| crystal | functional | remark | predicted gap with tail states [eV] |
|---|---|---|---|
| amorphous Al0.41Si0.31Sc0.28O1.655 | ML-r2SCAN | a learned potential made the glass | 4.3 |